Crystal; Symmetry; Functional; Remark; Result
TlCaAsCl6; P312; ML-r2SCAN+rVV10; -; ΔH_f -1.53 eV atom⁻¹
Rb3NiRhO4; C2/c; ML-r2SCAN; -; estimated band gap E_g 0.73 eV
ML SnS/Pb(110) interface; -; ML-r2SCAN+rVV10 with HSE06 band edges; this method failed a lab check; electron injection barrier 0.77 eV
hexagonal CaMg₂Te₃; P6₃/mmc; ML-r2SCAN; -; r2SCAN electronic dielectric constant 6.85